## ZrAg on a-SiO2
ML-r2SCAN meta-GGA results
remark: a learned potential made the glass; this method failed a lab check
effective work function: 3.85 eV

## orthorhombic Ba5Al2Sb6 (space group Pbam, orthorhombic), neutral V_Sb center, under antimony-rich conditions
ML-r2SCAN+rVV10 results
formation energy: 1.86 eV

## BaGeF6 (01-12) on top of NiB7 (010) [Imma]
ML-r2SCAN+rVV10 with HSE06 band edges results
valence offset (film less substrate): -5.80 eV

## rhombohedral Sr3Ir2O9 (0001) (space group R-3m, rhombohedral)
ML-r2SCAN meta-GGA results
ionization potential: 4.89 eV

## SbZr on a-Al2O3
ML-r2SCAN meta-GGA results
remark: a learned potential made the glass
unrelaxed work of separation: 0.89 J/m²

## monoclinic HfMg2Pd4Sb4 (space group C2/m, monoclinic)
ML-r2SCAN meta-GGA results
formation energy: -0.56 eV/atom

## tetragonal CoRh2InB (space group P4/mmm, tetragonal)
ML-r2SCAN meta-GGA results
plasma frequency: 2.54 eV

## cubic Y6Co5Ir2Rh (space group Pm-3m, cubic)
ML-r2SCAN meta-GGA results
resistivity at 300 K: 13.1 μΩ cm

## orthorhombic RbLaHgS3 (space group Cmcm, orthorhombic)
ML-r2SCAN+rVV10 results
bulk modulus: 28.5 GPa

## monoclinic C11H15N3O3 (space group P2_1, monoclinic)
ML-HSE06 hybrid DFT results
predicted band gap: 4.35 eV

## rhombohedral Ni2PtGe4 (space group R-3m, rhombohedral)
ML-r2SCAN meta-GGA results
shear modulus: 53 GPa

## β-Al0.25In0.25Ga1.5O3/β-Al1.5In0.25Ga0.25O3 heterojunction, pseudomorphic on β-Al0.75In0.25GaO3(001)
an ML model of a dielectric-dependent hybrid + SOC results
remark: this method failed a lab check
hole barrier from the first layer into the second: 0.32 eV

## trigonal PdZrO3 (space group P3m1, trigonal)
ML-r2SCAN, quasi-harmonic to first order results
mean linear thermal expansion at 300 K by r2SCAN: 5.3 10⁻⁶/K

## monoclinic Pd3IrTe8 (110) (space group C2/m, monoclinic)
ML-r2SCAN+rVV10 results
surface energy: 0.62 J/m2

## orthorhombic SrTiO3 (space group Amm2, orthorhombic)
ML-r2SCAN meta-GGA results
electronic permittivity by r2SCAN: 5.24

## monoclinic KRbPb2F6 (space group C2/c, monoclinic), calculated at 300 K
ML-r2SCAN+U results
isotopically pure lattice thermal conductivity: 0.81 W/(m K)

## tetragonal ZrTa2Mn3 (space group P4/mmm, tetragonal)
ML-r2SCAN meta-GGA results
formation energy: -0.01 eV/atom

## CoAl (110) deposited on sinoite-type Si2N2O (110)
ML-r2SCAN+rVV10 results
remark: this method failed a lab check
work of separation: 1.95 J/m²

## orthorhombic Sr5O4Te (space group Cmmm, orthorhombic)
ML-r2SCAN meta-GGA results
remark: without LO-TO splitting
highest zone-center phonon: 446 cm-1

## tetragonal BaLa2Tl2PdO8 (113) (space group P4/nbm, tetragonal)
ML-r2SCAN meta-GGA results
ionization potential: 4.90 eV

## orthorhombic CaLaGe3 (112) (space group Cmcm, orthorhombic)
ML-r2SCAN meta-GGA results
surface energy: 0.61 J/m2

## InAs (100) with a Mn5Si3 overlayer
ML-r2SCAN meta-GGA results
interface energy: 2.27 J/m²

## Zr4TiN5 (space group C2/m)
ML-r2SCAN meta-GGA results
predicted band gap: 0.00 eV

## SrB2O3(OH)2 (space group P2/c)
ML-r2SCAN+rVV10 results
formation energy: -2.41 eV/atom

## orthorhombic Cr3N (space group Pnma, orthorhombic)
ML-r2SCAN meta-GGA results
mean linear thermal expansion at 300 K: 9.9 ppm/K

## filled skutterudite ThFe4P12
ML-r2SCAN meta-GGA results
electronic permittivity by r2SCAN: 20.6

## tetragonal Ca2Au4InSi3 (space group P-4m2, tetragonal)
ML-r2SCAN meta-GGA results
plasma frequency: 5.51 eV

## a-SiO2/(Sc,Ta)O_x/a-HfO2 (Sc:Ta = 75:25 in the interlayer)
ML-r2SCAN meta-GGA results
remark: a learned potential made the glass; this method failed a lab check; the HfO2 is largely crystalline
threshold shift: -0.100 V

## Ca24W7SeO48 (space group Fm-3m)
ML-HSE06 hybrid DFT results
predicted band gap: 4.06 eV

## non-crystalline In0.41Si0.41Y0.18O1.705
ML-r2SCAN meta-GGA results
remark: a learned potential made the glass
static dielectric constant: 11.1

## monoclinic Sr5Zn3CdP6 (space group C2/m, monoclinic)
ML-r2SCAN, quasi-harmonic to first order results
mean linear thermal expansion at 300 K by r2SCAN: 14.5 10⁻⁶/K

## tetragonal CsLiZnS2 (001) (space group I-4m2, tetragonal), from the bulk band edges
ML-HSE06 hybrid DFT results
ionization potential: 2.94 eV